Crystal; Symmetry; Case; Method; Remark; Result
Al0.6875Ga0.3125As/GaAs on GaAs0.375P0.625(001); -; -; ML-HSE06 + spin-orbit coupling; this method failed a lab check; valence band step from GaAs to Al0.6875Ga0.3125As -0.40 eV
W; Im-3m; dilute Sr solute; ML-DFT-r2SCAN; -; E_sol relative to the pure solute element 6.27 eV
Bi3Sn4Co3Fe15B10; Pm; -; ML-DFT-r2SCAN; -; predicted bandgap energy 0.00 eV
SnSeS; P3m1; -; ML-r²SCAN and r²SCAN+rVV10; -; electronic part of the relative permittivity (ε_el) 7.88
Cu2Ni2O5; P2/m; -; ML-DFT-r2SCAN; -; bulk modulus K 138 GPa
a-Ge5As54Se33S8; -; -; ML-r²SCAN+rVV10; a learned potential made the glass; E 18.3 GPa
I-42m Cu2HgSiTe4(001) on Pnnm RuP2(101); -; -; ML-r²SCAN+rVV10 with HSE06 band edges; -; valence band step from RuP2 to Cu2HgSiTe4 0.10 eV
interface of KTa0.5Nb0.5O3 with CaSnO3 (substrate: SrTiO3(001)); -; -; an ML model of a dielectric-dependent hybrid + spin-orbit coupling; this method failed a lab check; conduction band step from KTa0.5Nb0.5O3 to CaSnO3 1.23 eV
AgAlO2; I-42d; -; ML-DFT-r2SCAN; -; average electron effective mass 0.39 m0
amorphous Nb84Si7Ta5La4 oxide; -; -; ML-r²SCAN with HSE06's shift; "a learned potential made the glass; this method failed a lab check"; predicted Tauc gap 4.21 eV
I4/mmm Gd2BiO2(103) on R3m KBrO3(11-20); -; -; ML-r²SCAN+rVV10 with HSE06 band edges; "this method failed a lab check; 4f levels left out"; n-type Schottky barrier 1.11 eV
Hf3Sc2KB8O2; P-3m1; -; ML-r²SCAN+U; -; rigidity modulus 140 GPa